Au₃Pt₄Zn₉Sc₆Nd₃ (C2/m, #12) by ML-r²SCAN -> bulk modulus 99 GPa
MoYC (P4/nmm, #129), (001) surface plane by ML-r2SCAN+rVV10 -> work function 3.4 eV
ZrSrGe₂O₇ (C2, #5), antisite Zr on the Ge sublattice by ML-r2SCAN with HSE06 band edges (remark: further charges may be stable) -> transition level above valence band (0/-1) 5.6 eV
monoclinic Pt₃Si(110)/tetragonal AgAlS₂(103) Schottky contact, fit 2 by ML-r2SCAN+rVV10 with HSE06 band edges (remark: this method failed a lab check) -> electron barrier 1.9 eV
In₀.₆₂₅Ga₀.₃₇₅P/Al₀.₆₈₇₅Ga₀.₃₁₂₅As interface (substrate: GaAs(001)) by ML-HSE06+SOC (remark: this method failed a lab check) -> electron barrier from the first layer into the second 0.3 eV
Ta8Cr4Ga3FeO32 (C2/c) by ML-HSE -> predicted band gap 3.1 eV
InRbO₂ (R3̄m, #166), Ba substitutional on Rb by ML-HSE (remark: further charges may be stable) -> transition level above valence band (+1/0) 3.4 eV
Cd2ZnAs6 (F222), (011) surface by ML-r2SCAN+rVV10 -> ionization potential 4.9 eV
amorphous Se79Y21 oxide by an ML model of a learned potential -> density 3.9 g/cm³
hexagonal HfB₂(0001)/trigonal ZrS₂(0001) interface by ML-r2SCAN+rVV10 (remark: this method failed a lab check) -> work of separation 2.6 J/m²
Be₃Zn₂Te₅ (Cm, #8) by ML-HSE -> predicted band gap 2.6 eV
C₄H₈AsOPS₂ (P1̄, #2) by ML-HSE -> predicted band gap 4.1 eV
Bi₂Lu₂SrBa₃O₁₂ (P4̄m2, #115) by ML-r²SCAN -> hole mass 2.1 m_e
Ga₂Zn₄La (Cmmm, #65) by ML-r²SCAN -> shear modulus 46 GPa
Ti₄Sr₂O₉F₂ (C2/m, #12) by ML-r²SCAN -> mean electron effective mass 2.4 electron masses
MnCaF₅ (C2/c, #15) by ML-r2SCAN+U and HSE06 -> electronic permittivity 2.2
ScMgTi(PO4)3 (R3c) by ML-r²SCAN -> hole mass 2.6 m_e
InAs/In₀.₆₈₇₅Al₀.₃₁₂₅As₀.₃₇₅Sb₀.₆₂₅ interface (substrate: InP(001)) by ML-HSE06+SOC (remark: this method failed a lab check) -> hole barrier from the first layer into the second -0.5 eV
NaLiY2S4 (Imma) by ML-r²SCAN -> shear modulus 34 GPa
tetragonal Sn(100)/tetragonal MgF₂(100) interface by ML-r2SCAN+rVV10 (remark: this method failed a lab check) -> work of separation 0.3 J/m²
MnYN₂ (Pnma, #62), neutral N vacancy, μ_N at the N-rich limit by ML-r²SCAN -> formation energy 1.2 eV
Yb5AlPt2 (I-42m) by ML-r²SCAN -> mean linear thermal expansion at 300 K 13 ppm/K
Bi₂AlNd (Cmcm, #63), neutral Bi vacancy, μ_Bi at the Bi-rich limit by ML-r²SCAN -> formation energy 1.0 eV
Hf2Ta2C3 (R-3m), C migration by the vacancy mechanism, path: the easiest by ML-r2SCAN on a learned potential's paths -> migration barrier 4.3 eV